Values estimated by a neural network for real and hypothetical materials

Formula; Symmetry; System; Functional; Remark; Result
cubic In2O3 (indium oxide); Ia-3; Cu interstitial; an ML model of the study of a defect (r2SCAN, against HSE06's band edges); further charges may be stable; ΔHf of the defect at EF = E_VBM + Eg/2 in its most favorable growth limit 0.8 eV
Ti2TaN3; Pnma; (010) surface; ML-r²SCAN; -; E_surf 1.5 J m-2
PdTe2–PtSe2 monolayer interface; -; -; ML-r2SCAN+rVV10 with HSE06 band edges; this method failed a lab check; n-type Schottky barrier 0.7 eV
RuTi; P-6m2; neutral Ti vacancy, Ti-rich; ML-r²SCAN; -; formation enthalpy 3.1 eV
Cu2SrSnTe4; I-42m; Cu and Sr on each other's sites, charge: 0; ML-r2SCAN+rVV10; -; close anti-site pair energy 1.6 eV
Pd2TiGe; I4/mmm; -; ML-r²SCAN; -; compression modulus 172 GPa
tetragonal Hf7ZrN8; I41md; -; ML-PBEsol; -; ρ(300 K) 15 uOhm cm
tetragonal ThAl4C4 (210); I4/m; -; ML-r²SCAN; -; DFT-r2SCAN NH3 adsorption energy -1.2 eV
orthorhombic MgCdSe2; Pmc21; Se self-interstitial; ML-r2SCAN+rVV10 with HSE06 band edges; further charges may be stable; donor level (+1/0) above Ev 0.5 eV
BaHBr(001) on a SiO2(110) [I-42d] substrate; -; -; ML-r2SCAN+rVV10 with HSE06 band edges; -; valence band offset Ev(BaHBr) − Ev(SiO2) 3.3 eV
ScPt(110)/ScAl3N4(010) [wurtzite (11-20)] Schottky contact; -; -; ML-r2SCAN+rVV10 with HSE06 band edges; this method failed a lab check; n-type Schottky barrier 2.3 eV
amorphous Zn66Sn17In9Ge8 oxide; -; -; ML-r2SCAN+rVV10; a learned potential made the glass; density ρ 5.9 g/cm3